# Surrogate-model predictions for known or invented materials (not calculations)

Calculations on potassium tetrafluorochlorate(III) (#140) with ML-r²SCAN yield an εs of 5.4. With ML-r2SCAN+rVV10 with HSE06 band edges, we obtain for the AgCuS(010) (Cmcm)/BiOCl(001) (P4/nmm) interface a valence-band offset (AgCuS minus BiOCl) of 2.5 eV. With ML-r²SCAN, we obtain for TiCu2Bi (#141) an electrical resistivity at 300 K of 47 micro-ohm cm. Calculations on a-HfAlSiYON (21 at.% Hf, 10.3 at.% Al, 7.6 at.% Si, 5.8 at.% Y, 2.8 at.% O and 52.5 at.% N) with ML-r2SCAN+rVV10 (remark: a learned potential made the glass) yield an energy of formation of -1.6 eV/atom.